Estimated by a model fitted to DFT

ML-r2SCAN+rVV10 run on film of fcc Ag(111) on orthorhombic Ca2Ge(100) (remark: this method failed a lab check: work of separation) finished: work per unit area to separate the interface into two free surfaces = 1.11 J m-2
ML-r2SCAN+rVV10 run on film of cubic RuAl(110) on post-perovskite CaPtO3(110) (remark: this method failed a lab check: work of separation) finished: work per unit area to separate the interface into two free surfaces = 3.79 J m-2
ML-r2SCAN+rVV10 run on film of γ′-Cu3Al(001) on tetragonal MgSiAs2(110) (remark: this method failed a lab check: work of separation) finished: work per unit area to separate the interface into two free surfaces = 1.62 J m-2
ML-r2SCAN+rVV10 run on film of trigonal MgBe2N2(10-11) on orthorhombic BaTiO3(010) finished: work per unit area to separate the interface into two free surfaces = 0.8 J m-2
ML-r2SCAN+rVV10 run on film of rhombohedral YOF(0001) on cubic ZnS(110) finished: work per unit area to separate the interface into two free surfaces = 0.28 J m-2
ML-r2SCAN+rVV10 run on film of monoclinic Hf2Te(001) on trigonal CaCd2As2(0001) (remark: this method failed a lab check: work of separation) finished: work per unit area to separate the interface into two free surfaces = 0.74 J m-2
ML-r2SCAN+rVV10 run on film of tetragonal CrO2(110) on tetragonal ZrO2(100) (remark: this method failed a lab check: work of separation) finished: work per unit area to separate the interface into two free surfaces = 1.38 J m-2
ML-r2SCAN+rVV10 run on Fm-3m TiN(100) on R-3m RbNdS2(0001) (remark: this method failed a lab check: work of separation) finished: work per unit area to separate the interface into two free surfaces = 0.24 J m-2
ML-r2SCAN+rVV10 run on film of scheelite CaWO4(001) on α-B6O(01-12) finished: work per unit area to separate the interface into two free surfaces = 2.33 J m-2
ML-r2SCAN+rVV10 run on film of tetragonal CuAl2(211) on tetragonal Pd4Se(001) finished: work per unit area to separate the interface into two free surfaces = 4.22 J m-2
ML-r2SCAN+rVV10 run on I-43d Y2C3(110) on Amm2 BaTiO3(010) (remark: this method failed a lab check: work of separation) finished: work per unit area to separate the interface into two free surfaces = 2.01 J m-2
ML-r2SCAN+rVV10 run on film of tetragonal Mo3B2(100) on cubic FeNi3(100) finished: work per unit area to separate the interface into two free surfaces = 4.89 J m-2
ML-r2SCAN+rVV10 run on Pnma LaLuO3(100) on Ibam SiS2(110) finished: work per unit area to separate the interface into two free surfaces = 0.3 J m-2
ML-r2SCAN+rVV10 run on Pm-3m YAg(111) on Fm-3m CoSi2(111) finished: work per unit area to separate the interface into two free surfaces = 2.79 J m-2
ML-r2SCAN+rVV10 run on film of cubic Nb3Sn(110) on tetragonal CsAuCl3(112) (remark: this method failed a lab check: work of separation) finished: work per unit area to separate the interface into two free surfaces = 2.77 J m-2
ML-r2SCAN+rVV10 run on film of CsCl-type ThTe(110) on C15 ZrW2(110) finished: work per unit area to separate the interface into two free surfaces = 3.06 J m-2
ML-r2SCAN+rVV10 run on film of PbFCl-type LaSF(001) on cubic RbGeI3(100) finished: work per unit area to separate the interface into two free surfaces = 0.39 J m-2
ML-r2SCAN+rVV10 run on P-6m2 WN(0001) on Fm-3m Cs2TeBr6(111) (remark: this method failed a lab check: work of separation) finished: work per unit area to separate the interface into two free surfaces = 0.97 J m-2
ML-r2SCAN+rVV10 run on I4/m Zr5Te4(100) on Pnnm CrB4(100) finished: work per unit area to separate the interface into two free surfaces = 1.86 J m-2
ML-r2SCAN+rVV10 run on Mo(110) on top of GaN(10−10) (wurtzite type) (remark: this method failed its lab check) finished: reversible work per unit area to separate the interface into two free surfaces = 3.06 J m-2
ML-r2SCAN+rVV10 run on film of hexagonal MgB2(10-11) on cubic Ca(100) finished: work per unit area to separate the interface into two free surfaces = 1.76 J m-2
ML-r2SCAN+rVV10 run on film of tetragonal V3B2(100) on L12 ScRh3(110) finished: work per unit area to separate the interface into two free surfaces = 5.54 J m-2
ML-r2SCAN+rVV10 run on Cmcm BaPdS2(110) on Pnma MgB4(001) finished: work per unit area to separate the interface into two free surfaces = 0.93 J m-2
ML-r2SCAN+rVV10 run on film of rhombohedral SnSb2Te4(0001) on rhombohedral CaPdF6(01-12) finished: work per unit area to separate the interface into two free surfaces = 0.38 J m-2
ML-r2SCAN+rVV10 run on P4mm BaTiO3(110) on Pnma Sb2Se3(101) finished: work per unit area to separate the interface into two free surfaces = 0.53 J m-2
ML-r2SCAN+rVV10 run on film of hexagonal ScB2(10-11) on orthorhombic BaAg2(112) finished: work per unit area to separate the interface into two free surfaces = 1.74 J m-2
ML-r2SCAN+rVV10 run on film of tetragonal ZrAl3(001) on hexagonal Co(10-10) finished: work per unit area to separate the interface into two free surfaces = 3.66 J m-2
ML-r2SCAN+rVV10 run on film of cubic BaSnO3(100) on cubic ZnSe2(100) finished: work per unit area to separate the interface into two free surfaces = 0.65 J m-2
ML-r2SCAN+rVV10 run on film of hexagonal Co(0001) on tetragonal TaP(103) finished: work per unit area to separate the interface into two free surfaces = 3.74 J m-2
ML-r2SCAN+rVV10 run on film of monoclinic Ir4Si5(001) on orthorhombic SrH2(100) (remark: this method failed a lab check: work of separation) finished: work per unit area to separate the interface into two free surfaces = 2.03 J m-2
ML-r2SCAN+rVV10 run on C2/c Pd5B2(100) on Pm-3m Pd3Sn(111) finished: work per unit area to separate the interface into two free surfaces = 2.87 J m-2
ML-r2SCAN+rVV10 run on F-43m ZnS(100) on Pnma MoO3(100) finished: work per unit area to separate the interface into two free surfaces = 0.47 J m-2